ML-r2SCAN gives Ca2Y3ScF16 (#48) a formation enthalpy of -3.92 eV/atom.
ML-r²SCAN with hybrid band edges predicts that a Si channel with an a-Ti2Lu2O7 dielectric (remark: a learned potential made the glass; this method failed a lab check) has a ΔEc (Ti2Lu2O7 relative to Si) of 0.77 eV.